Estimates only: a machine-learned model predicted what each named method would give, and no value below is a calculation or measurement. Some random noise has been added.

In the ML-r2SCAN+rVV10 description of the Ag(001)-on-Ga2O3(100) (β-gallia structure) interface carrying a sheet density of 7.1e14 Zr atoms per cm² (remark: this method failed a lab check: a work of adhesion's change between two substrates), the relaxed interfacial work of separation is about 1.65 J/m2.
The relaxed work of adhesion for the Al(001)/rock salt-type NaF(110) boundary decorated with 7.9 atoms/nm² of B (remark: not checked against measurements), according to ML-r2SCAN, is about 0.6 J/m².
The value we adopt for the ML-r2SCAN work of adhesion (energy per area to part the interface into relaxed surfaces, leaving the impurity where the energy is lower) of the Ag(111)/Ti-ended 211 MAX-type Ti2AlC(0001) boundary decorated with 9.3 atoms of O per square nanometre (remark: not checked against measurements) is about 0.8 J/m².
Using ML-r2SCAN, we find that the relaxed work of separation (impurity left on the energetically preferred surface) for Ni(111) in contact with lithium niobate-type LiTaO3(11-20) across an interface containing C at 6.2 atoms per nm² (remark: not checked against measurements) is 0.75 J/m2.
Within ML-r2SCAN, the film-substrate work of separation (including relaxation, with the impurity remaining on the surface where it is more stable) for fluorite-type ThO2(111) covered first with 6.3 atoms of N per square nanometre and then with Co(0001) (remark: not checked against measurements) comes to 0.6 J/m2.
We report the ML-r2SCAN+rVV10 relaxed film-substrate work of separation for Rh(111)/rutile-type TiO2(101) with S at a dose of 7.0e14 cm^-2 between film and substrate (remark: this method failed a lab check: a work of adhesion's change between two substrates) as about 0.3 J/m².
